compound  symmetry  case  functional  remark  result
ZrPt3 on AlGaSb2(001)  -  -  ML-DFT (r2SCAN)  -  interface energy per unit area 0.45 J m⁻²
Ge0.68Te0.24S0.08 glass  -  -  ML-r2SCAN with HSE06's shift  a learned potential made the glass; this method failed a lab check  estimated Tauc gap 0.33 eV
orthorhombic BaAlO3  Pnma  -  ML-r2SCAN, quasi-harmonic to first order  -  r2SCAN-calculated average linear thermal expansivity at T = 300 K 10.9 ppm/°C
Y2CrPd3As4  P-6m2  -  ML-DFT (r2SCAN)  -  ωp 2.89 eV
orthorhombic LaScSe3  Pnma  -  ML-DFT (r2SCAN)  -  static dielectric constant 22.4
bilayer V2CSe2  -  -  ML-r2SCAN+rVV10  this method failed a lab check  W_sep 0.389 J m⁻²
KNbO3/SrZrO3 on SrTiO3(001)  -  -  an ML model of a dielectric-dependent hybrid+SOC  this method failed a lab check  ΔEc (second layer relative to the first layer) 2.61 eV
trigonal Ti18In4Sn2Rh3  P3m1  -  ML-DFT (r2SCAN)  -  estimated energy band gap 0.00 eV
K2AgAuO4  Amm2  -  ML-DFT (r2SCAN)  -  electron effective mass 1.36 m_0
monoclinic B8H6I2CuN2  C2/m  -  ML-r2SCAN+rVV10  -  electron effective mass 2.20 m_0
CsKGeSeS2  C2/m  -  ML-r2SCAN+rVV10  -  static dielectric constant 7.1
monoclinic Ba3Ga4Si2  C2/m  -  ML-hybrid DFT (HSE06)  -  estimated energy band gap 0.00 eV
tetragonal Ga2Mg3Se  I-4m2  (112) face  ML-r2SCAN+rVV10  -  surface formation energy 0.60 J m⁻²
monoclinic BaCaPdO3  C2/m  -  ML-DFT (r2SCAN)  -  formation energy per atom -2.26 eV per atom
amorphous Ge83Y17 oxide  -  -  ML-DFT (r2SCAN)  a learned potential made the glass  formation energy E_f -2.33 eV per atom
monoclinic SrCaMg4BiSb3  P21/m  -  ML-hybrid DFT (HSE06)  -  formation energy per atom -0.81 eV per atom
In0.0625Al0.9375As0.625Sb0.375/GaAsSb (Sb content 31.25%) heterojunction, coherently strained to (001)-oriented AlAs0.375Sb0.625  -  -  ML-HSE06+SOC  this method failed a lab check  ΔEv (first layer relative to the second layer) -0.46 eV
tetragonal SnPtO4  I41md  platinum on the tin site  ML-DD-RSH-CAM  further charges may be stable  (+/0) CTL above the VBM 0.46 eV
monoclinic SrSc7Nb8O32  C2  -  ML-DFT (r2SCAN)  -  estimated energy band gap 0.00 eV
monoclinic Li4Sc3Ti3Zn14In3  C2/m  -  ML-DFT (r2SCAN)  -  modulus of elasticity in shear 48.4 GPa
tetragonal Rb2Ba11La2Fe16O39  I-4  -  ML-r2SCAN+U  -  modulus of elasticity in shear 35.6 GPa
TaSi2 on GaN(0001)  -  -  ML-r2SCAN with HSE06 band edges  this method failed a lab check  n-type SBH 0.70 eV
tetragonal Hf2Ni3PdPt2  P-4m2  -  ML-DFT (r2SCAN)  -  K0 212 GPa
C-type gadolinium sesquioxide  -  fluorine atom occupying an oxygen lattice site  ML-hybrid DFT (HSE06)  further charges may be stable  (0/-) CTL above the VBM 5.28 eV